compound, symmetry, case, functional, remark, result
Fm-3m CaS(100) on Pnma Tl2BeF4(100), -, -, ML-r2SCAN+rVV10 with HSE06 band edges, -, hole barrier from CaS into Tl2BeF4 2.02 eV
Sr8Si7GeO24(100), "Pbcm, No. 57", from the bulk band edges, ML-r²SCAN, -, ionization potential 6.77 eV
a-Te0.34Se0.3Ge0.22Ga0.14, -, -, ML-r2SCAN with HSE06's shift, a learned potential made the glass; this method failed a lab check, predicted optical gap E_opt from Tauc extrapolation 0.83 eV
lanthanum palladium gallium germanide LaPdGa3Ge, "I4mm, No. 107", -, ML-r²SCAN, -, Drude plasma frequency 4.12 eV
Ba6Zn11Ag9 intermetallic, "Fd-3m, No. 227", -, ML-r²SCAN, -, Drude plasma frequency 2.48 eV
Zr4Ge8Pd3, Pmma, -, ML-r²SCAN, -, Drude plasma frequency 2.96 eV
Ti8Nb8Al8CuAu7, "P6_3/mmc, No. 194", "neutral missing gold atom, Au-rich regime", ML-r²SCAN, -, formation enthalpy 2.80 eV
"In0.1875Ga0.8125As–Hg0.25Zn0.375Mg0.375S0.4375Se0.5625 heterointerface, coherently strained to (110)-oriented InP", -, -, ML-HSE06 + spin-orbit coupling, this method failed a lab check, electron barrier from In0.1875Ga0.8125As into Hg0.25Zn0.375Mg0.375S0.4375Se0.5625 0.21 eV
largely disordered Tl3Ni on amorphous HfO2, -, -, ML-r²SCAN, a learned potential made the glass; this method failed a lab check, EWF 3.91 eV
barium titanium selenide Ba2TiSe3, "P3_1, No. 144", "neutral missing selenium atom, Se-rich regime", ML-r2SCAN+rVV10, -, formation enthalpy 4.63 eV
PbZr0.5Ti0.5O3/LaInO3 on BaSnO3(001), -, -, an ML model of a dielectric-dependent hybrid + spin-orbit coupling, this method failed a lab check, hole barrier from PbZr0.5Ti0.5O3 into LaInO3 0.79 eV
cesium plutonium sulfide Cs2PuS3, "C2/m, No. 12", -, ML-r²SCAN, -, me* 13.3 m_0